Hf3N2 (space group C2/m), neutral nitrogen vacancy defect, N-rich by ML-r²SCAN -> formation energy 3.86 eV
amorphous Se47Ge22Te17Sb14 by an ML model of a learned potential -> density 4.74 g/cm³
HfTa3C6 (space group Imm2) by ML-HSE -> estimated band gap 0.00 eV
Zn2HgSbI3 (space group Pmm2), (120) facet, from the bulk band edges by ML-r2SCAN+rVV10 -> ionization energy 5.27 eV
AgScNaBO4 (space group Ama2) by ML-r²SCAN -> static dielectric constant 12.2
Li in Co at 550 K by ML-r²SCAN -> free energy of segregation to grain boundaries -0.24 eV
amorphous SiO2/HfO2 interface with 3.6×10¹⁴ cesium atoms per cm² added as an oxide layer by ML-r²SCAN (remark: a learned potential made the glass; this method failed a lab check; the HfO2 is largely crystalline) -> threshold shift -2.185 V
C10F6N4O5Bi (space group P-1) by ML-r2SCAN+rVV10 -> hole mass 7.2 m_e
La2NCl3 (space group Ibam), (110) facet by ML-r²SCAN -> surface energy 0.30 J/m²
LiSbF6 (lithium hexafluoroantimonate) (space group R-3) by ML-r²SCAN -> formation energy -2.74 eV per atom
Sb2Te(0001)/Ca3VN3(010) contact, fit 2 by ML-r2SCAN+rVV10 with HSE06 band edges (remark: this method failed a lab check) -> electron barrier 1.35 eV
YVO4 (space group I41/amd), (112) surface, from the bulk band edges by ML-r²SCAN -> ionization energy 7.89 eV
In3Cu4MgLi7Si (space group P-42m) by ML-r2SCAN+rVV10 -> bulk modulus 61 GPa
NaN3 (space group I4/mcm) by ML-r²SCAN -> static dielectric constant 6.6
Mg3Zn3Al (space group C2/m) by ML-r²SCAN -> plasma frequency 6.00 eV
InNa2Te2 (space group P-1), (111) facet by ML-r²SCAN -> surface energy 0.21 J/m²